To the reader: each result here is what a machine-learned model estimates the named functional would give, not a calculation or measurement. Some random noise has been added.

With the ML-predicted r2SCAN meta-GGA functional, the interface segregation energy for interstitial Li at an interface site in the TiSi/Ge(110) stack (remark: an idealized interface) works out to about -0.6 eV.
Property: relaxed separation energy per unit area; system: an overlayer of NiAl(110) on K-terminated KMgF3(001) with an amount of Ti equivalent to 3/4 ML at the buried interface (remark: this method failed a lab check: a work of adhesion's change between two substrates); ML-predicted r2SCAN+rVV10 value: about 0.53 J m-2.
In the case of a Ti–Mo defect pair (Ti_C–Mo_C) in cubic C (Fd-3m, #227), the binding energy (positive if they attract) (between neutral defects) from ML-predicted HSE06 hybrid DFT is 1.61 eV.
With exchange and correlation described by ML-predicted HSE06 hybrid DFT, the binding energy (separated minus paired, all defects neutral) for one Zn atom adsorbed on the sheet immediately neighbouring an adsorbed Cu atom in ML WS2 is 1.7 eV.
ML-predicted HSE06 hybrid DFT binding energy (positive if they attract) (between neutral defects) for S on Se's site next to interstitial C in zinc-blende ZnSe (F-43m): 1.0 eV.
The table lists the ML-predicted r2SCAN meta-GGA segregation energy (best interface site versus semiconductor bulk, negative values favour pile-up) for Au at an interstitial site at the boundary between SiGe(100) and a film of YSi (remark: an idealized interface) as -2.8 eV.
Applied to the Sn(100)-on-CeO2(111) interface carrying 5.2e14 C atoms per square centimetre (remark: this method failed a lab check: a work of adhesion's change between two substrates), ML-predicted r2SCAN+rVV10 gives the relaxed separation work (lower of the values for leaving the impurity on the film or on the substrate) as 0.55 J m-2.
At the ML-predicted r2SCAN meta-GGA level, the interface segregation energy (lowest-energy interface site minus semiconductor bulk site) for the Zr interstitial where Ti0.8Si0.2O2 meets SiGe(100) (remark: an idealized interface; a learned potential made the glass) is -3.77 eV.
Density functional theory with ML-predicted r2SCAN meta-GGA puts the interfacial segregation energy for the Pt3Si (cementite type)/Ge(111) interface with one Cr atom in an interstitial position (remark: an idealized interface) at about -2.22 eV.
Based on ML-predicted HSE06 hybrid DFT, the interstitial trapping energy for the defect in diamond-cubic Ge (Fd-3m) made by adding the S interstitial to the In3V cluster (remark: all defects neutral) is estimated at 4.1 eV.
For the Pb(001)-on-TaSi2(11-21) interface carrying 2.6 B atoms per square nanometre (remark: not checked against measurements), we find the ML-predicted r2SCAN meta-GGA work of separation (relaxed separated slabs minus the joined interface, per unit area, with the impurity on its preferred side) to be 1.0 J m-2.
The ML-predicted r2SCAN meta-GGA number for the relaxed work of adhesion of Si-terminated La2SiO5(010) coated with Au(111), with a sheet density of 8.9e14 S atoms per cm² at the boundary (remark: not checked against measurements) is 0.1 J m-2.
Using ML-predicted r2SCAN meta-GGA, we find that the segregation energy (dopant energy at the best interface site minus that inside the semiconductor) for interstitial Nb at the Hf2Ga/SiGe(100) interface (remark: an idealized interface) is -3.0 eV.
